Surrogate-model predictions

[ML-estimated r2SCAN+rVV10] PrSF (001) [P4/nmm] with a magnesium hydride (100) [P4₂/mnm] overlayer: work of separation = 0.7 J/m²
[ML-estimated r2SCAN+rVV10] R-3m RbTmO2(0001) on Pbam Pb3O4(110): work of separation = 0.7 J/m²
[ML-estimated r2SCAN+rVV10] titanium carbide (100) [Fm3̄m] with a TiW (111) [Fd3̄m] [bcc (111)] overlayer: work of separation = 3.3 J/m²
[ML-estimated r2SCAN+rVV10] beryllium fluoride (101̄0) [P3₁21] with a strontium cyanamide (112̄0) [R3̄m] overlayer: work of separation = 0.9 J/m²
[ML-estimated r2SCAN+rVV10] P21/c MoO2(10-1) on Fd-3m Mg2GeO4(111) (remark: this method failed a lab check: work of separation): work of separation = 3.4 J/m²
[ML-estimated r2SCAN+rVV10] P4132 Ta3Al2C(100) on Fm-3m TaN(100): work of separation = 4 J/m²
[ML-estimated r2SCAN+rVV10] anti-anatase-structured dimolybdenum nitride (101)–antimony (0001) interface (remark: this method has passed no lab check, and failed one on pairs that react): work of separation = 1.5 J/m²
[ML-estimated r2SCAN+rVV10] barium calcium tungstate (110) [I4/m] with a silver bromide (100) [Fm3̄m] overlayer: work of separation = 0.9 J/m²
[ML-estimated r2SCAN+rVV10] magnesium iodide (0001) [P3̄m1] with a gallium arsenide (110) [F4̄3m] overlayer: work of separation = 0.2 J/m²
[ML-estimated r2SCAN+rVV10] iridium oxide (100) [P4₂/mnm] with a titanium diboride (101̄2) [P6/mmm] overlayer: work of separation = 4.3 J/m²
[ML-estimated r2SCAN+rVV10] palladium (111) [Fm3̄m] with a ThRh₃ (111) [Pm3̄m] overlayer: work of separation = 3.8 J/m²
[ML-estimated r2SCAN+rVV10] potassium fluoride (100) [Fm3̄m] with a sodium (110) [Im3̄m] overlayer (remark: this method failed a lab check: work of separation): work of separation = 0.2 J/m²
[ML-estimated r2SCAN+rVV10] P6/mmm YB2(10-11) on Pbcn V2C(111): work of separation = 3.7 J/m²
[ML-estimated r2SCAN+rVV10] Ti₅Al₂C₃ (0001) [R3̄m] with an iridium (100) [Fm3̄m] overlayer: work of separation = 6.8 J/m²
[ML-estimated r2SCAN+rVV10] PdCoO₂ (0001) [R3̄m] with a SrAg₅ (112̄1) [P6/mmm] overlayer: work of separation = 3 J/m²
[ML-estimated r2SCAN+rVV10] Cmc21 BaZnF4(010) on R-3m RbLaS2(0001): work of separation = 0.2 J/m²